{"compound": "Ba6Pd7Pt14Ru3Y12", "space_group": "Pm", "method": "ML-r2SCAN", "width of hyperbolic range [eV]": 0.000}